Output of a DFT surrogate for materials that may not exist (not simulated directly):

ML-r²SCAN+rVV10 run on non-crystalline Al-Hf-Mg-O-N (cation ratio Al:Hf:Mg = 53:33:14, N/(N+O) = 0.05) (remark: a learned potential made the glass) finished: E-modulus = 151 GPa
ML-HSE06 run on Hf11SnC3N3 (Cmcm) finished: estimated band-gap energy = 0.00 eV
ML-r2SCAN run on non-crystalline As–Se–S (11 at.% As, 78 at.% Se and 11 at.% S) (remark: a learned potential made the glass) finished: low-frequency dielectric constant = 8.3
ML-r²SCAN+rVV10 run on non-crystalline HfAlTaOx (Hf:Al:Ta = 60:28:12) (remark: a learned potential made the glass) finished: E-modulus = 147 GPa
ML-r2SCAN run on amorphous Al69Ti31 oxide (remark: a learned potential made the glass) finished: low-frequency dielectric constant = 13.5
ML-r²SCAN+rVV10 run on non-crystalline Si–Se (21 at.% Si and 79 at.% Se) (remark: a learned potential made the glass) finished: E-modulus = 11.4 GPa
an ML model of the study of adsorption in HSE06+D4 (starting from r²SCAN's structures) run on Sn3Te (110) surface (I-4) finished: OH adsorption energy (HSE06+D4) = 0.07 eV
ML-r²SCAN with HSE06's shift run on amorphous Al52Si39Ta9 oxide (remark: a learned potential made the glass; this method failed a lab check) finished: estimated Tauc gap = 5.55 eV
ML-r2SCAN run on ThCuAg (P6_3mc) finished: estimated band-gap energy = 0.00 eV
ML-r2SCAN run on Co4OsPt4Se8 (R32), single Co ↔ Os site swap, charge: 0 finished: total energy change on exchanging the positions of two nearby atoms = 0.24 eV
ML-HSE06 + spin-orbit coupling run on In0.75Al0.125Ga0.125P/AlAsP (P content 50%) grown on GaAs(001) (remark: this method failed a lab check) finished: CBO (second layer − the first layer) = -0.15 eV
ML-HSE06 run on Ca2BiSbO6 (001) surface (P2_1/c), from the bulk band edges finished: ionization potential = 4.79 eV
ML-r²SCAN+rVV10 run on a-Hf–Sb (64 at.% Hf and 36 at.% Sb) (remark: a learned potential made the glass) finished: E-modulus = 94 GPa
ML-r²SCAN+rVV10 run on tetragonal Zr5Te4(100) on cubic BaF2(110) (remark: this method failed a lab check) finished: W_sep = 0.37 J/m2
ML-HSE06 run on LiAlUTe3 (Cc) finished: high-frequency relative permittivity = 8.7
ML-HSE06 + spin-orbit coupling run on Ge/SiGe (Ge content 18.75%) grown on Si(110) (remark: this method failed a lab check) finished: VBO (first layer − the second layer) = 0.89 eV